amorphous Al53Zn42Sn5 oxide; ML-r2SCAN with HSE06's shift (remark: a learned potential made the glass; this method failed a lab check); refractive index at 633 nm 1.795